Approximate values from a learned model for possibly hypothetical materials

amorphous La$_{2}$O$_{3}$–ZrO$_{2}$–SiO$_{2}$ (22 mol% La$_{2}$O$_{3}$, 39 mol% ZrO$_{2}$, 39 mol% SiO$_{2}$)
functional: ML-r²SCAN+rVV10
remark: a learned potential made the glass
energy of formation ΔE$_{f}$: -3.51 eV atom⁻¹